I-42d CuInTe2(001) on F-43m ZnSe(100), fit 2 / ML-r2SCAN+rVV10 (remark: this method failed a lab check) / work of separation: 1.5 J/m²
PdCoO2 (0001) grown on LaTe (100) / ML-r2SCAN+rVV10 (remark: this method failed a lab check) / work of separation: 3.6 J/m²